Calculated results with some random noise added

Crystal; Space group; Case; Functional; Remark; Result
orthorhombic Si2N2O; -; nitrogen at an oxygen site paired with a missing oxygen atom; approximate HSE06; -; +1/0 level, VBM-referenced 1.73 eV
m-HfO2; -; Ca substituting for Hf as a nearest neighbour of the V_O defect; approximate HSE06; at or just beyond a band edge in HSE06; energy of the -2/-3 transition above the valence band top 5.81 eV
HfZrO4; Pc; one La atom in place of a host Zr atom paired with substitutional La on the Zr site at nearest-neighbour distance, an ordered alloy; approximate HSE06; "La_Zr–La_Zr(+1) has rearranged away from the named sites; the host may rearrange around La_Zr–La_Zr(+1); a lower state of La_Zr–La_Zr(+1) may be missing; the host may rearrange around La_Zr(+1)"; binding energy for La_Zr(0) + La_Zr(+1) → La_Zr–La_Zr(+1) 0.6 eV
crystalline InGaZnO4, with Ga and Zn ordered in rows; -; Sn_In-W_In complex; approximate HSE06; -; pair binding energy at total charge +3 -0.8 eV
hexagonal La2O3; -; O vacancy beside the La vacancy; approximate HSE06; -; energy of the -1/-2 transition above the valence band top 4.47 eV
β-Ga2O3; -; V_Ga-V_O complex; approximate HSE06; "v_Ga–v_O can rearrange into a lower defect; v_Ga can rearrange into a lower defect"; binding energy for v_Ga(-3) + v_O(+2) → v_Ga–v_O(-1) 3.59 eV
wurtzite GaN; -; Ca occupying one Ga site and substitutional Ca on the Ga site on neighbouring sites; approximate HSE06; -; binding energy, neutral complex from neutral partners 0.01 eV
Ta; Im-3m; Sn_Ta–V_Ta complex, bcc; approximate r2SCAN; -; energy barrier for diffusion (excluding formation) (in all three dimensions) 0.44 eV
bixbyite In2O3; Ia-3; nearest-neighbour pair of Ti occupying one In site and substitutional Ge on the In site; approximate HSE06; -; binding energy (Fermi level at the host's own trapped hole's level) -0.71 eV
bulk hexagonal BN; -; N_B-O_N pair; approximate HSE06; -; +1/0 ionization level above the VBM 2.11 eV
SnO2; P42/mnm; +2 state of Mn on interstitial sites, rutile, unpaired electrons: 5; approximate r2SCAN; -; migration enthalpy (along [0 0 1]) 0.22 eV
GeO2; P3121; interstitial arsenic diffusion, α-quartz, charge +3; approximate HSE06; -; migration barrier (along [0 1 0]) 1.1 eV